Calculated results with some random noise added

According to approximate HSE06, an oxygen interstitial beside scandium on the silicon site in 4H-SiC (space group P63mc) has a fixed-charge binding energy (q = -1) of 0.96 eV.
At the approximate HSE06 level, Sr substituting for Hf beside Sn on the Hf site in m-HfO2 (remark: the host may rearrange around Sn_Hf–Sr_Hf(+1); a lower state of Sn_Hf–Sr_Hf(+1) may be missing; the host may rearrange around Sn_Hf–Sr_Hf(0)) shows a +1/0 level, VBM-referenced of 0.7 eV.